Approximate values from a learned model for materials that may not exist (not simulated directly):

Within ML-r2SCAN+rVV10 with HSE06 band edges, cubic TiN(100) deposited on tetragonal CuGaS2(101) (remark: this method failed a lab check) is found to have a p-type barrier height of 1.36 eV.
hexagonal Nb5N6(10-10) deposited on orthorhombic Rb2S5(001) was studied in ML-r2SCAN+rVV10 with HSE06 band edges (remark: this method failed a lab check), where its p-type barrier height equals 1.25 eV.
cubic Nb(100) deposited on tetragonal AgYTe2(100) was studied in ML-r2SCAN+rVV10 with HSE06 band edges (remark: this method failed a lab check), where its p-type barrier height equals 0.71 eV.
Within ML-r2SCAN+rVV10 with HSE06 band edges, tetragonal Fe2B(001) deposited on cubic ZnO(100), coincidence cell 2 (remark: this method failed a lab check) is found to have a p-type barrier height of 2.54 eV.
P63/mmc PtSn(10-10) on F-43m AlAs(110) was studied in ML-r2SCAN+rVV10 with HSE06 band edges (remark: this method failed a lab check), where its p-type barrier height equals 0.94 eV.
Within ML-r2SCAN+rVV10 with HSE06 band edges, Fm-3m Ag(100) on F-43m GaP(110) (remark: this method failed a lab check) is found to have a p-type barrier height of 0.85 eV.
Within ML-r2SCAN+rVV10 with HSE06 band edges, trigonal Ta2N(10-10) deposited on rhombohedral LiNbO3(11-20) (remark: this method failed a lab check) is found to have a p-type barrier height of 4.25 eV.
P63/mmc Dy(10-10) on Fm-3m KF(100) was studied in ML-r2SCAN+rVV10 with HSE06 band edges (remark: this method failed a lab check; 4f levels left out), where its p-type barrier height equals 7.61 eV.
Within ML-r2SCAN+rVV10 with HSE06 band edges, W(100) [Im-3m] deposited on cubic ScN(100) (remark: this method failed a lab check) is found to have a p-type barrier height of 1.00 eV.
cubic ZrW2(110) deposited on orthorhombic As2O5(100) was studied in ML-r2SCAN+rVV10 with HSE06 band edges (remark: this method failed a lab check), where its p-type barrier height equals 3.80 eV.
cubic Na(110) deposited on monoclinic YTaO4(010) was studied in ML-r2SCAN+rVV10 with HSE06 band edges (remark: this method failed a lab check), where its p-type barrier height equals 5.28 eV.
Within ML-r2SCAN+rVV10 with HSE06 band edges, orthorhombic Co2Si(001) deposited on cubic CuCl(110) (remark: this method failed a lab check) is found to have a p-type barrier height of 1.02 eV.
hexagonal TaSi2(10-10) deposited on rhombohedral CuGaO2(01-12) was studied in ML-r2SCAN+rVV10 with HSE06 band edges (remark: this method failed a lab check), where its p-type barrier height equals 1.76 eV.
cubic HoTl(110) deposited on GeF4(001) [I4/mmm] was studied in ML-r2SCAN+rVV10 with HSE06 band edges (remark: this method failed a lab check; 4f levels left out), where its p-type barrier height equals 5.90 eV.
Within ML-r2SCAN+rVV10 with HSE06 band edges, cubic RhSi(100) deposited on orthorhombic K2Se3(110), coincidence cell 3 (remark: this method failed a lab check) is found to have a p-type barrier height of 0.83 eV.
Within ML-r2SCAN+rVV10 with HSE06 band edges, hexagonal Hf5Ge3(10-10) deposited on cubic AlSb(100), coincidence cell 2 (remark: this method failed a lab check) is found to have a p-type barrier height of 0.57 eV.